# Predictions of a model fitted to DFT for materials that may not exist

[ML-r2SCAN+rVV10 and r2SCAN] Sr12Ge2Sb7P3O13 (space group Cm): hydrostatic piezoelectric strain coefficient (magnitude) = 2.23 pC/N
[ML-r2SCAN] Ag2MgSiO4 (space group Pc): hydrostatic piezoelectric strain coefficient (magnitude) = 0.94 pC/N
[ML-r2SCAN+U and HSE06] CoLaNbNiO6 (space group #1): hydrostatic piezoelectric strain coefficient (magnitude) = 1.86 pC/N
[ML-r2SCAN+rVV10 and r2SCAN] Ra2ZnAs2 (space group #36): hydrostatic piezoelectric strain coefficient (magnitude) = 4.33 pC/N
[ML-r2SCAN] K2Ta2CdSb2O12 (space group #1): hydrostatic piezoelectric strain coefficient (magnitude) = 2.20 pC/N
[ML-r2SCAN+rVV10 and r2SCAN] AgZnInS3 (space group #8): hydrostatic piezoelectric strain coefficient (magnitude) = 0.49 pC/N
[ML-r2SCAN] Mg2CaMoN4 (space group I-42m): hydrostatic piezoelectric strain coefficient (magnitude) = 0.11 pC/N
[ML-r2SCAN+rVV10 and r2SCAN] AgZnInO3 (space group #8): hydrostatic piezoelectric strain coefficient (magnitude) = 0.95 pC/N
[ML-r2SCAN] La3(SeO6)(AcO3) (space group #173): hydrostatic piezoelectric strain coefficient (magnitude) = 1.62 pC/N
[ML-r2SCAN+rVV10 and r2SCAN] Sc2Sn3O6 (space group #29): hydrostatic piezoelectric strain coefficient (magnitude) = 12.12 pC/N
[ML-r2SCAN] LiYP4O12 (space group #4): hydrostatic piezoelectric strain coefficient (magnitude) = 2.03 pC/N
[ML-r2SCAN] Ba2Ca4Si3Ge3N12 (space group Pmn21): hydrostatic piezoelectric strain coefficient (magnitude) = 0.78 pC/N